ML estimates for possibly hypothetical materials (not simulated directly):

According to ML-r2SCAN+D3, amorphous silicon-arsenic-selenium-iodine (10 at.% Si, 23 at.% As, 15 at.% Se and 52 at.% I) (remark: a learned potential made the glass) has an energy of formation of -0.22 eV atom⁻¹.